# ML estimates for real and hypothetical materials (not calculations)

NbB on an AlP(001) substrate by ML-r2SCAN → specific interface energy γ_i 1.7 J/m²
HfSi2 on CdSe(0001) by ML-r2SCAN → specific interface energy γ_i -0.5 J/m²